formula	symmetry	method	result
LaGa<sub>5</sub>Mo<sub>2</sub>Pt<sub>7</sub>	P-4, No. 81	ML-r2SCAN meta-GGA	mean linear CTE at 300 K 8.5 10⁻⁶/K
Fr<sub>3</sub>Tl<sub>3</sub>In<sub>2</sub>Br<sub>13</sub>Cl	P-3, No. 147	ML-r²SCAN and r²SCAN+rVV10	total (electronic + ionic) dielectric constant 9.2
IrHf6Au	P4/mmm	ML-r2SCAN meta-GGA	compression modulus 139 GPa
NbS4	P1	ML-r²SCAN+rVV10	predicted bandgap energy 0.98 eV